Estimated by a model fitted to DFT

ML-predicted HSE06 predicts that interstitially diffusing Te with charge +2 in quartz-type GeO2 has a kinetic barrier to long-range diffusion of 0.85 eV.
ML-predicted HSE06 predicts that tellurium in place of one oxygen atom beside phosphorus in place of one oxygen atom in rutile SnO2 [P42/mnm] has an association energy for P_O(+5) + Te_O(+2) → P_O–Te_O(+7) of -0.97 eV.
estimated HSE06 predicts that B substituting for Hf and C on the Zr sublattice side by side in HfZrO4 [Pc] (an ordered alloy) (remark: shallow levels aren't counted) has a +1/0 thermodynamic level (from VBM) of 1.18 eV.
ML-predicted HSE06 predicts that the 1NN complex of the Re_Ga substitutional defect with one Te atom in place of a host N atom in wurtzite GaN has a neutral binding energy of 1.44 eV.